ML estimates for materials that may not exist (not calculations).

Calculations on Na<sub>5</sub>Nd<sub>3</sub>Sc<sub>2</sub>O<sub>10</sub> [I222] with ML-r²SCAN+rVV10, quasi-harmonic to first order yield an α<sub>V</sub>/3 at 300 K (r2SCAN) of 12.7 ppm/K. With ML-HSE06, we obtain for C on O's site in Ge(SO3)2 [P21/c] (remark: further charges may be stable) a (-1/0) acceptor level above the valence band of 3.80 eV.